Os3Pt on amorphous Al2O3 | ML-r2SCAN (remark: a learned potential made the glass) | work of separation W_sep without relaxation 1.5 J m-2
orthorhombic SrLa2Cu4Sb4 in Immm | ML-r2SCAN | modulus of elasticity in shear 40 GPa
cubic NiSi26C27 in F-43m | ML-r2SCAN | modulus of elasticity in shear 178 GPa
tetragonal YIr4Sn6 in I-42m, (110) face | ML-RPBE | E_ads(H) from RPBE -0.5 eV
tetragonal MgMnPt6 in P4/mmm | ML-r2SCAN | estimated electronic band gap 0.0 eV
C16H14N2O10 in P-1 | ML-HSE06 | estimated electronic band gap 3.7 eV
hexagonal BaO (barium monoxide) in P6_3/mmc, K dopant on a Ba site (K_{Ba}), growth conditions giving the lowest defect formation energy | ML-r²SCAN with HSE06 band edges (remark: further charges may be stable) | defect formation energy E^f for a mid-gap Fermi level -0.8 eV
orthorhombic Mg3SnO5 in Amm2 | ML-r2SCAN | r2SCAN high-frequency relative permittivity 3.3
rhombohedral BiGaO3 in R3c, Ga–Bi exchange defect, charge: 0 | ML-r2SCAN | energy cost of swapping two nearby atoms 3.2 eV
Mg0.375Cd0.125Zn0.5O/MgxZn1−xO (x = 0.1875) heterojunction, (0001) orientation, at the in-plane lattice constant of Al0.1875Ga0.8125N | ML-HSE06 + spin-orbit coupling (remark: this method failed a lab check) | band offset CBM(Mg0.1875Zn0.8125O) − CBM(Mg0.375Cd0.125Zn0.5O) 0.1 eV
orthorhombic Rb2Zn5As4 in Cmcm, vacant Zn site (Va_{Zn}), growth conditions giving the lowest defect formation energy | ML-r²SCAN with HSE06 band edges (remark: further charges may be stable) | defect formation energy E^f for a mid-gap Fermi level 0.2 eV
amorphous Sn0.8Mg0.18Ga0.02O1.81 | ML-r2SCAN (remark: a learned potential made the glass) | dielectric constant κ (static) 14
YNi2Ge2 in I4/mmm | ML-r2SCAN | room-temperature resistivity 21 micro-ohm cm
interface between crystalline CoBi and amorphous HfO2, with 7 O/nm² at the interface | ML-r2SCAN (remark: a learned potential made the glass; this method failed a lab check) | metal gate effective work function 5.0 eV
amorphous Si24Ag18S58 | ML-r2SCAN (remark: a learned potential made the glass) | dielectric constant κ (static) 9
WIr3 deposited on Ge (111) | ML-r²SCAN with HSE06 band edges (remark: this method failed a lab check) | electron injection barrier 0.6 eV